{"formula": "Na4ReSbO6", "sg": "P1", "xc": "ML-r2SCAN+U", "effective mass of electrons [mₑ]": 6}